Machine-learning estimates, not calculations

According to ML-estimated HSE06, the 0 state of Se on the O site paired with a O vacancy in ZnO (wurtzite) has a migration barrier of 2.93 eV. According to estimated HSE06, a complex of a F_i interstitial and a Fe_i interstitial in 3C-SiC (space group F-43m) (remark: shallow levels aren't counted) has a (+2/+1) level measured from the valence band maximum of 0.5 eV. At the ML-HSE06 level, a F_As substitution next to interstitial nitrogen in B3 AlAs shows a Fermi-level-dependent binding energy at the conduction band's bottom of 1.05 eV. At the ML-predicted HSE06 level, substitutional Lu on the Ga sublattice paired with a F interstitial in β-Ga2O3 (space group C2/m) shows a charge-neutral pair binding energy of 0.59 eV. According to ML-predicted HSE06, N(i) carrying total charge -3 in GeO2 (α-quartz) has an activation energy for migration of 1.47 eV. At the surrogate HSE06 level, Li in place of one Al atom paired with a N atom at an interstitial site in wurtzite AlN shows a binding energy (positive if they attract) (Fermi level at the valence band's top) of 2.8 eV. According to ML-predicted HSE06, a nearest-neighbor pair of an extra, interstitial Cl atom and an extra, interstitial Cl atom in germanium (remark: shallow levels aren't counted) has a position of the +2/0 level above the VBM of 0.37 eV. According to ML-HSE06, the Sr_Zr substitutional defect adjacent to a vacancy left by a missing Zr atom in monoclinic ZrO2 (space group P21/c) has a stabilization energy of the pair in Sr_Zr(-2) + v_Zr(-2) → Sr_Zr–v_Zr(-4) of 0.74 eV.